# Learned estimates of DFT results for known or invented materials

With ML-r2SCAN, we obtain for BaY3Au4 (P4/mmm) a single-crystal elastic constant C44 of 24 GPa. Calculations on LaGeSb (No. 63) with ML-r2SCAN+rVV10 yield a resistivity–mean free path product along the best axis of 15 ×10⁻¹⁶ Ω m². Calculations on Zr6CoCl14 (No. 8) with ML-r2SCAN yield an energy separation to the next valence band of the same spin of 0.11 eV. Calculations on Nd2PtSeO8 (Pna21) with ML-HSE06 yield an optical reflectivity at photon energies below E_g of 0.12.